bilayer TaMn2Te3
functional: ML-r2SCAN+rVV10
remark: this method failed a lab check
W_sep: 0.333 J m⁻²

bilayer Li2WSe4
functional: ML-r2SCAN+rVV10
remark: this method failed a lab check
W_sep: 0.205 J m⁻²

two-layer Ge₂SeS
functional: ML-r2SCAN+rVV10
remark: this method failed a lab check
W_sep: 0.442 J m⁻²

bilayer Li3TeO3(OH)
functional: ML-r2SCAN+rVV10
remark: this method failed a lab check
W_sep: 0.290 J m⁻²

bilayer Pt2TlS3
functional: ML-r2SCAN+rVV10
remark: this method failed a lab check
W_sep: 0.486 J m⁻²

two-layer MgAl₂Te₄
functional: ML-r2SCAN+rVV10
remark: this method failed a lab check
W_sep: 0.226 J m⁻²

two-layer IrNiS₄
functional: ML-r2SCAN+rVV10
remark: this method failed a lab check
W_sep: 0.647 J m⁻²

two-layer TiTeS
functional: ML-r2SCAN+rVV10
remark: this method failed a lab check
W_sep: 0.319 J m⁻²

two-layer CdSeO₃(H₂O)
functional: ML-r2SCAN+rVV10
remark: this method failed a lab check
W_sep: 0.256 J m⁻²

bilayer MnTe2
functional: ML-r2SCAN+rVV10
remark: this method failed a lab check
W_sep: 0.384 J m⁻²

two-layer InBr₃
functional: ML-r2SCAN+rVV10
remark: this method failed a lab check
W_sep: 0.176 J m⁻²

bilayer As2S3
functional: ML-r2SCAN+rVV10
remark: this method failed a lab check
W_sep: 0.261 J m⁻²

two-layer MgAl₂Se₄
functional: ML-r2SCAN+rVV10
remark: this method failed a lab check
W_sep: 0.234 J m⁻²

two-layer TiNbSe₄
functional: ML-r2SCAN+rVV10
remark: this method failed a lab check
W_sep: 0.356 J m⁻²

bilayer NiS2
functional: ML-r2SCAN+rVV10
remark: this method failed a lab check
W_sep: 0.448 J m⁻²